Estimates for ideal, clean interfaces

Im-3m Fe(110) on R-3m B6P(0001) was studied in surrogate r2SCAN+rVV10 (remark: this method failed a lab check: work of separation), where its ideal work of separation (W_sep) equals 3.95 J m-2. Within surrogate r2SCAN+rVV10, KLaO₂(0001) [R-3m] with a NbC(100) [Fm-3m] overlayer (remark: this method failed a lab check: work of separation) is found to have an ideal work of separation (W_sep) of 0.33 J m-2.